At the ML-HSEsol level, trigonal Ag3Sb2Cl9 (space group No. 164) shows a ΔH_f of -0.78 eV atom⁻¹.

At the ML-r²SCAN level, GaV4Te4Se4 (space group F-43m) shows a ΔH_f of -0.73 eV atom⁻¹.